Machine-learning estimates, not calculations

[estimated r²SCAN+rVV10] film of CaTi2O4(010) (Cmcm) on SrMg2N2(0001) (P-3m1) (remark: this method failed a lab check: work of separation): work of interfacial separation = 1.65 J/m²
[estimated r²SCAN+rVV10] Be(0001)/ZrN(001) interface (remark: this method has passed no lab check, and failed one on pairs that react): work of separation (WoS) = 2.28 J/m²
[estimated r²SCAN+rVV10] film of Os(0001) (P63/mmc) on Ge(111) (Fd-3m) (remark: this method failed a lab check: work of separation): work of interfacial separation = 2.93 J/m²
[estimated r²SCAN+rVV10] I4/mmm TiAl3(112) on Fd-3m LiGa(111): work of interfacial separation = 1.32 J/m²
[estimated r²SCAN+rVV10] La(001)/N-terminated tungsten carbide-type TaN(0001) interface (remark: this method has passed no lab check, and failed one on pairs that react): work of separation (WoS) = 5.28 J/m²
[estimated r²SCAN+rVV10] film of ScGe2(021) (Cmcm) on ZnTe(110) (F-43m) (remark: this method failed a lab check: work of separation): work of interfacial separation = 0.78 J/m²
[estimated r²SCAN+rVV10] Cu3Au(111)/YPO4(100) interface (remark: this method failed a lab check: a work of adhesion's change between two substrates): work of separation (WoS) = 0.73 J/m²
[estimated r²SCAN+rVV10] film of CoGa3(100) (P42/mnm) on PbSe(110) (Fm-3m) (remark: this method failed a lab check: work of separation): work of interfacial separation = 1.04 J/m²
[estimated r²SCAN+rVV10] film of W(111) (Pm-3n) on La2O3(0001) (P-3m1) (remark: this method failed a lab check: work of separation): work of interfacial separation = 2.84 J/m²
[estimated r²SCAN+rVV10] film of Al6Ge5(10-11) (R-3c) on LaInO3(110) (Pnma): work of interfacial separation = 1.82 J/m²
[estimated r²SCAN+rVV10] P4/mmm MnPt(001) on Im-3m Li(110): work of interfacial separation = 2.83 J/m²
[estimated r²SCAN+rVV10] film of Ni3Si(110) (Pm-3m) on Ni2Si(100) (Pnma): work of interfacial separation = 4.95 J/m²
[estimated r²SCAN+rVV10] film of W(111) (Pm-3n) on SrMg2Sb2(0001) (P-3m1) (remark: this method failed a lab check: work of separation): work of interfacial separation = 2.61 J/m²
[estimated r²SCAN+rVV10] film of HfMo2(110) (Fd-3m) on V3S(100) (I-42m): work of interfacial separation = 4.35 J/m²
[estimated r²SCAN+rVV10] V(110) on Li2CO3(001) (zabuyelite structure) (remark: this method failed a lab check: a work of adhesion's change between two substrates): work of separation (WoS) = 1.18 J/m²
[estimated r²SCAN+rVV10] film of Cu2ZnGeS4(103) (I-42m) on TcP3(100) (Pnma): work of interfacial separation = 0.98 J/m²
[estimated r²SCAN+rVV10] film of Cr3C(010) (Pnma) on Ta2AlC(0001) (P63/mmc): work of interfacial separation = 6.25 J/m²
[estimated r²SCAN+rVV10] I4/mmm Hf3Te2(001) on I41/amd TiO2(112) (remark: this method failed a lab check: work of separation): work of interfacial separation = 0.38 J/m²
[estimated r²SCAN+rVV10] film of NiAs(10-10) (P63/mmc) on CdS(100) (F-43m) (remark: this method failed a lab check: work of separation): work of interfacial separation = 0.87 J/m²
[estimated r²SCAN+rVV10] film of Nb5Ge3(110) (I4/mcm) on Ga7Te10(01-12) (R32) (remark: this method failed a lab check: work of separation): work of interfacial separation = 2.41 J/m²
[estimated r²SCAN+rVV10] Fm-3m TiN(100) on P63/mmc AgCoO2(0001) (remark: this method failed a lab check: work of separation): work of interfacial separation = 1.22 J/m²
[estimated r²SCAN+rVV10] film of Zr2InN(0001) (P63/mmc) on YIr2(100) (Fd-3m): work of interfacial separation = 4.23 J/m²
[estimated r²SCAN+rVV10] Im-3m Li(100) on Imma BaPbO3(100) (remark: this method failed a lab check: work of separation): work of interfacial separation = 4.43 J/m²
[estimated r²SCAN+rVV10] film of Ta2N(10-10) (P-31m) on MgTi2O5(110) (Cmcm) (remark: this method failed a lab check: work of separation): work of interfacial separation = 2.41 J/m²